These calculated values have been blurred a little, so none is exact

When a vacancy of Cd next to a vacancy of Cd in zinc-blende CdTe is calculated with approximate HSE06 (remark: v_Cd–v_Cd(0) can rearrange into a lower defect; the host may rearrange around v_Cd–v_Cd(0); v_Cd–v_Cd can rearrange into a lower defect), the Fermi-level-dependent binding energy at the valence band's top is 0.74 eV.
When La substituting for Hf adjacent to F on the O sublattice in HfZrO4 in Pc (an ordered alloy) is calculated with approximate HSE06, the pair binding energy (F_O(+1) + La_Hf(-1) → F_O–La_Hf(0)) is 0.11 eV.
We ran approximate HSE06 on a complex of W at a site normally held by Hf and Zr on the Hf sublattice at nearest-neighbour separation in m-HfO2 and found that its binding energy associated with W_Hf(0) + Zr_Hf(0) → W_Hf–Zr_Hf(0) is 0.19 eV.
When Be on Al's site next to a vacancy of As in zinc-blende AlAs is calculated with approximate HSE06 (remark: the host may rearrange around Be_Al–v_As(-2)), the pair binding energy (Be_Al(-1) + v_As(-1) → Be_Al–v_As(-2)) is -0.26 eV.
When the first-neighbour pair formed by substitutional Al on the Ge site and the F_O substitutional defect in rutile GeO2 is calculated with approximate HSE06, the binding energy at E_F = mid-gap is 0.45 eV.
We ran approximate HSE06 on a vacancy on the Ge sublattice with substitutional B on the Ge site as its nearest neighbour in diamond-cubic Ge in Fd-3m and found that its energy lowering upon pairing, B_Ge(-1) + v_Ge(0) → B_Ge–v_Ge(-1) is -0.01 eV.
We ran approximate HSE06 on the first-neighbour pair formed by N at a site normally held by O and S substituting for O in zincite (ZnO) (remark: N_O–S_O can rearrange into a lower defect) and found that its binding energy of the pair in charge state -1 is 0.31 eV.
When the Au_Si-H_i pair in silicon is calculated with approximate HSE06, the binding energy (positive if they attract) (between neutral defects) is 1.89 eV.